# Approximate values from a learned model for known or invented materials (not first-principles results)

Ba2MgGe4Ga3 (space group P-4m2) | ML-r2SCAN meta-GGA | ρλ along the worst axis: 177 ×10⁻¹⁶ Ω m²
Au3NiY4 (space group Pmm2) | ML-r2SCAN meta-GGA | ρλ along the worst axis: 28.8 ×10⁻¹⁶ Ω m²
In5CoSr (space group P4/mmm) | ML-r2SCAN meta-GGA | ρλ along the worst axis: 27.2 ×10⁻¹⁶ Ω m²
Mo5Ir6Si (space group Immm) | ML-r2SCAN meta-GGA | ρλ along the worst axis: 22.8 ×10⁻¹⁶ Ω m²
LuBP2Ir3Pt4 (space group R-3m) | ML-r2SCAN meta-GGA | ρλ along the worst axis: 23.1 ×10⁻¹⁶ Ω m²
YPd12Bi3 (space group P4/mmm) | ML-r2SCAN meta-GGA | ρλ along the worst axis: 38.8 ×10⁻¹⁶ Ω m²
AlPd8Sc2 (space group C2/m) | ML-r2SCAN meta-GGA | ρλ along the worst axis: 21.7 ×10⁻¹⁶ Ω m²
Ga3Ca5Ge (space group P63/mcm) | ML-r2SCAN meta-GGA | ρλ along the worst axis: 46.5 ×10⁻¹⁶ Ω m²
La4SbTe2O (space group Pm) | ML-r2SCAN+rVV10 | ρλ along the worst axis: 68 ×10⁻¹⁶ Ω m²
Hf2MgSc (space group P4mm) | ML-r2SCAN meta-GGA | ρλ along the worst axis: 40.7 ×10⁻¹⁶ Ω m²
Pt6Pd2Bi2Ag4Ni (space group Pnma) | ML-r2SCAN meta-GGA | ρλ along the worst axis: 28.8 ×10⁻¹⁶ Ω m²
YPd4As2 (space group P42/mnm) | ML-r2SCAN meta-GGA | ρλ along the worst axis: 21.8 ×10⁻¹⁶ Ω m²
Zn6Mg6Ca (space group P6/mmm) | ML-r2SCAN meta-GGA | ρλ along the worst axis: 17.5 ×10⁻¹⁶ Ω m²
GaPt4V5 (space group P4/mmm) | ML-r2SCAN meta-GGA | ρλ along the worst axis: 29.7 ×10⁻¹⁶ Ω m²
V3NbSe2S6 (space group Pmm2) | ML-r2SCAN+rVV10 | ρλ along the worst axis: 577 ×10⁻¹⁶ Ω m²
Co2TaHfGe4 (space group P4mm) | ML-r2SCAN meta-GGA | ρλ along the worst axis: 33.2 ×10⁻¹⁶ Ω m²